Estimates from a network trained on simulations for materials that may not exist (not first-principles results)

At the ML-r2SCAN+rVV10 level, the rock salt-type NaCl (110)/La (111) interface (remark: this method failed a lab check) shows a work of separation of 0.6 J/m². According to ML-r2SCAN+rVV10, the rutile-type IrO2 (100)/Pb (111) interface (remark: this method failed a lab check) has a work of separation of 1.9 J/m². According to ML-r2SCAN+rVV10, the scheelite-type PbWO4 (001)/Sc (0001) interface (remark: this method failed a lab check) has a work of separation of 3.1 J/m². According to ML-r2SCAN+rVV10, the ZrO2 (110) (polar orthorhombic hafnia type)/CuAu (101) interface (remark: this method failed a lab check) has a work of separation of 1.2 J/m². According to ML-r2SCAN+rVV10, the FeSi-type CoSi (110)/Zr (0001) interface (remark: this method failed a lab check) has a work of separation of 4.0 J/m². At the ML-r2SCAN+rVV10 level, the TiO2 (101) (rutile type)/Pb (111) interface (remark: this method failed a lab check) shows a work of separation of 0.5 J/m². At the ML-r2SCAN+rVV10 level, the TiO2 (001) (brookite type)/Al3Sc (111) interface (remark: this method failed a lab check) shows a work of separation of 1.5 J/m². According to ML-r2SCAN+rVV10, the wurtzite-type BeO (10−10)/Pb (001) interface (remark: this method failed a lab check) has a work of separation of 0.3 J/m². At the ML-r2SCAN+rVV10 level, the scheelite-type CaWO4 (001)/Ba (110) interface (remark: this method failed a lab check) shows a work of separation of 0.9 J/m². At the ML-r2SCAN+rVV10 level, the rock salt-type LiF (001)/Zr (0001) interface (remark: this method failed a lab check) shows a work of separation of 0.4 J/m². At the ML-r2SCAN+rVV10 level, Ru(0001) on ZnO(11−20) (wurtzite structure) (remark: this method failed a lab check) shows a work of separation of 1.8 J/m². At the ML-r2SCAN+rVV10 level, the thortveitite-type Y2Si2O7 (110)/Na (110) interface (remark: this method failed a lab check) shows a work of separation of 0.5 J/m². According to ML-r2SCAN+rVV10, the Si-terminated 312 MAX-type Ti3SiC2 (0001)/Pt (111) interface (remark: this method failed a lab check) has a work of separation of 4.6 J/m². According to ML-r2SCAN+rVV10, the andalusite-type Al2SiO5 (101)/Al (001) interface (remark: this method failed a lab check) has a work of separation of 0.7 J/m². At the ML-r2SCAN+rVV10 level, the Si3N4 (0001) (β-silicon nitride type)/Bi (0001) interface (remark: this method failed a lab check) shows a work of separation of 0.4 J/m². At the ML-r2SCAN+rVV10 level, Os(0001) on WO2(111) (tugarinovite structure) (remark: this method failed a lab check) shows a work of separation of 2.4 J/m².